Estimates, from a fitted model

Inset: NaGaGeS3; ML-estimated band gap = 2.46 eV.